Learned estimates of DFT results for materials that may not exist.

[ML-r²SCAN] triclinic F6 Tl1 V1 in P-1, No. 2, (010)-oriented surface, from the bulk band edges: ionization potential = 8.50 eV
[ML-r2SCAN+rVV10] non-crystalline Hf0.51Mg0.47Al0.02O0.978N0.362 (remark: a learned potential made the glass): formation energy E_f = -2.83 eV atom⁻¹
[ML-r2SCAN+U] monoclinic Co2 Cu1 Ni4 O12 Pd2 in P2_1/c, No. 14: CBM effective mass = 3.2 mₑ
[ML-r2SCAN+rVV10] Sr3BiN (110) (Pm-3m)/Ga2Te5 (101) (I4/m) stack (remark: this method failed a lab check): W_sep = 0.98 J/m2
[ML-r²SCAN] tetragonal Al3 Ti12 Y1 in P4/mmm, No. 123: formation energy from the elements = -0.17 eV atom⁻¹
[ML-r2SCAN+rVV10 on a learned potential's paths] triclinic Ge1 Ni2 Te4 Zn1 in P1, No. 1, Ni diffusion via vacancies, path: the easiest: migration energy ΔEm = 1.22 eV
[ML-r2SCAN+rVV10 with HSE06 band edges] cubic Al4 As3 Sb1 in P-43m, No. 215, Mn incorporated on the Al sublattice, in the growth that favours it most (remark: further charges may be stable): ΔHf (EF = E_VBM + Eg/2) = 1.00 eV
[ML-r2SCAN+rVV10] non-crystalline Ga20Ge7As14Se59 (remark: a learned potential made the glass): formation energy E_f = -0.34 eV atom⁻¹
[ML-r2SCAN+rVV10] monoclinic As4 Li4 O15 in P2_1/c, No. 14, (110)-oriented surface: ionization potential = 7.32 eV
[ML-r2SCAN+rVV10] monolayer SnS on a Pd (100) electrode: rigid work of separation = 2.48 J/m2
[ML-r²SCAN] orthorhombic Ag2 O4 P1 Tl1 in I222, No. 23, (011)-oriented surface: ionization potential = 5.25 eV
[ML-HSE06] monoclinic Li2 O3 Si1 in C2/c, No. 15: static dielectric constant κ = 9.3